At the ML-DFT (r2SCAN) level, Co2CuTe (space group No. 99) shows a reflectance (633 nm) of 52.7 %.